V5Ti2O12 (C2/m) by ML-r²SCAN -> plasma frequency 0.54 eV
Al1 B1 Sc2 (No. 148) by ML-r²SCAN -> plasma frequency 2.69 eV
Co2 Hf1 Zn9 (No. 141) by ML-r²SCAN -> plasma frequency 2.51 eV
Al8 Pd1 Ti2 (No. 123) by ML-r²SCAN -> plasma frequency 4.05 eV
La1 Pd1 (No. 63) by ML-r²SCAN -> plasma frequency 4.87 eV
Ni2 Rh1 Zn3 (No. 123) by ML-r²SCAN -> plasma frequency 5.16 eV
Li6Pd5As (C2/m) by ML-r²SCAN -> plasma frequency 4.07 eV
Au6GaGe (P-1) by ML-r²SCAN -> plasma frequency 5.62 eV
B1 Ga2 Zr6 (No. 189) by ML-r²SCAN -> plasma energy in r2SCAN 3.39 eV
Sc2RuMg (Fm-3m) by ML-r²SCAN -> plasma frequency 4.07 eV
Ag1 Pt1 Y2 Zn1 (No. 11) by ML-r²SCAN -> plasma frequency 3.29 eV
Be3 Si1 V2 (No. 63) by ML-r²SCAN -> plasma frequency 2.45 eV
W3Ni2Ag (Cmmm) by ML-r²SCAN -> plasma frequency 4.81 eV
Sc6MgAl2 (P42/mnm) by ML-r²SCAN -> plasma frequency 1.92 eV
Li2Pr3N6 (Pmma) by ML-r²SCAN -> plasma frequency 2.51 eV
ordered CuSe0.5S1.5 (No. 4) by ML-r2SCAN+rVV10, from the Fermi surface -> mean plasma frequency 3.26 eV